- Sr₅ZrTi₇VO₂₃ (R3m, rhombohedral): ML-DFT-r2SCAN frequency ω of the strongest infrared-active mode 162 cm⁻¹